Approximate values from a learned model for known or invented materials (not simulated directly).

Ag3 Ca1 Pd1 (space group P2_1/m, monoclinic) by ML-r²SCAN -> estimated bandgap 0.00 eV